Properties predicted by machine learning for real and hypothetical materials

Task: estimate the ML-r2SCAN+rVV10 result for TaTiSn18Te3Se10S9 in C2/m.
Answer: visible light transmission (VLT) through a 10 nm film 23.1 %

Task: estimate the ML-r²SCAN result for Ti3Au2C2 in P63mc.
Answer: visible light transmission (VLT) through a 10 nm film 27.5 %

Q: What does ML-r²SCAN give for Al2ZnSi in Fm-3m?
A: The visible light transmission (VLT) through a 10 nm film is 7.34 %.

Task: estimate the ML-r²SCAN result for MgNi6Zn2 in P-62m.
Answer: visible light transmission (VLT) through a 10 nm film 27.6 %

Q: What does ML-r²SCAN give for CaCu5Ga7 in Imm2?
A: The visible light transmission (VLT) through a 10 nm film is 13.2 %.

Task: estimate the ML-r²SCAN result for YCuAg2 in Fm-3m.
Answer: visible light transmission (VLT) through a 10 nm film 51.6 %

Q: What does ML-r²SCAN give for YbIrSn in P-62m?
A: The visible light transmission (VLT) through a 10 nm film is 30.1 %.

Task: estimate the ML-r²SCAN result for ScZrCu in Fmmm.
Answer: visible light transmission (VLT) through a 10 nm film 24.4 %

Q: What does ML-r²SCAN give for Sc2MgGeP4 in P2/m?
A: The visible light transmission (VLT) through a 10 nm film is 31.0 %.

Q: What does ML-r²SCAN give for Cu2AuZn in P4/mmm?
A: The visible light transmission (VLT) through a 10 nm film is 44.2 %.

Task: estimate the ML-r²SCAN result for Sr2Rh4Ir3Sn in P-4m2.
Answer: visible light transmission (VLT) through a 10 nm film 21.6 %

Task: estimate the ML-r²SCAN result for LaPdCuZn in R3m.
Answer: visible light transmission (VLT) through a 10 nm film 38.9 %

Q: What does ML-r²SCAN give for TmRuAu2 in P4/mmm?
A: The visible light transmission (VLT) through a 10 nm film is 18.6 %.

Q: What does ML-r²SCAN give for Y3Ca2Al4 in C2/m?
A: The visible light transmission (VLT) through a 10 nm film is 30.7 %.

Task: estimate the ML-r²SCAN result for Mg5SbAu3 in P63/mcm.
Answer: visible light transmission (VLT) through a 10 nm film 23.4 %

Q: What does ML-r2SCAN+rVV10 give for AuS2 in P63/mmc?
A: The visible light transmission (VLT) through a 10 nm film is 54.2 %.

Q: What does ML-r²SCAN give for Zn2PTe in P63/mmc?
A: The visible light transmission (VLT) through a 10 nm film is 54.9 %.

Q: What does ML-r²SCAN give for LaZr4Zn5 in P4/mmm?
A: The visible light transmission (VLT) through a 10 nm film is 19.3 %.

Q: What does ML-r2SCAN+rVV10 give for Sc9In6Te14 in P-1?
A: The visible light transmission (VLT) through a 10 nm film is 32.1 %.

Task: estimate the ML-r²SCAN result for V6Si2S in P-62m.
Answer: visible light transmission (VLT) through a 10 nm film 19.1 %

Task: estimate the ML-r²SCAN result for Cr6MoH10 in P63/mmc.
Answer: visible light transmission (VLT) through a 10 nm film 25.8 %

Task: estimate the ML-r²SCAN result for SrLa2Au2 in P4/mbm.
Answer: visible light transmission (VLT) through a 10 nm film 40.4 %

Task: estimate the ML-r²SCAN result for LaRhAgSb2 in I-4m2.
Answer: visible light transmission (VLT) through a 10 nm film 30.9 %

Task: estimate the ML-r2SCAN+rVV10 result for Y2SeSn4 in I4/mmm.
Answer: visible light transmission (VLT) through a 10 nm film 25.1 %

Q: What does ML-r²SCAN give for Ba2AuPtZn6 in Fm-3m?
A: The visible light transmission (VLT) through a 10 nm film is 22.8 %.

Task: estimate the ML-r²SCAN result for Ge6Ti12O in R-3m.
Answer: visible light transmission (VLT) through a 10 nm film 24.4 %

Q: What does ML-r²SCAN give for MgSc2Nb10CdAu6 in R-3m?
A: The visible light transmission (VLT) through a 10 nm film is 19.0 %.

Task: estimate the ML-r²SCAN result for Mg10AuIn6 in P-31m.
Answer: visible light transmission (VLT) through a 10 nm film 16.3 %

Q: What does ML-r²SCAN give for Sc3Zn2 in R-3m?
A: The visible light transmission (VLT) through a 10 nm film is 31.8 %.

Task: estimate the ML-r²SCAN result for La3Cu2Ga7 in R-3m.
Answer: visible light transmission (VLT) through a 10 nm film 15.0 %

Q: What does ML-r²SCAN give for Hf2NbWC4 in Pmmn?
A: The visible light transmission (VLT) through a 10 nm film is 36.8 %.

Task: estimate the ML-r²SCAN result for Ca2NdSi6 in P6/mmm.
Answer: visible light transmission (VLT) through a 10 nm film 38.5 %